Q: What does an ML model of a dielectric-dependent hybrid + SOC give for KTa0.25Nb0.75O3/potassium niobate, (001) orientation, at the in-plane lattice constant of KNbO3 (remark: this method failed a lab check)?
A: The valence band offset ΔEv (positive if lower in KNbO3) is -0.04 eV.

Q: What does an ML model of a dielectric-dependent hybrid + SOC give for potassium tantalate/CaHf0.25Ti0.75O3, (001) orientation, at the in-plane lattice constant of PbSn0.5Ti0.5O3 (remark: this method failed a lab check)?
A: The valence band offset ΔEv (positive if lower in CaHf0.25Ti0.75O3) is -0.03 eV.

Task: estimate the ML model of a dielectric-dependent hybrid + SOC result for La0.5Bi0.5YO3/Sr0.5Pb0.5HfO3, (001) orientation, at the in-plane lattice constant of La0.5Bi0.5Ga0.25Sc0.75O3 (remark: this method failed a lab check).
Answer: valence band offset ΔEv (positive if lower in Sr0.5Pb0.5HfO3) 0.21 eV

Task: estimate the ML model of a dielectric-dependent hybrid + SOC result for sodium tantalate/barium titanate, (001) orientation, at the in-plane lattice constant of K0.5Ag0.5TaO3 (remark: this method failed a lab check).
Answer: valence band offset ΔEv (positive if lower in BaTiO3) -0.43 eV